Surrogate-model predictions

1. copper(100) deposited on ScPtSb(100): estimated r2SCAN+rVV10 (remark: this method failed a lab check: work of separation) ideal work of separation 2.1 J m⁻²
2. tetragonal molybdenum dioxide (001) deposited on cubic zinc sulfide (100): estimated r2SCAN+rVV10 (remark: this method failed a lab check: work of separation) ideal work of separation 1.08 J m⁻²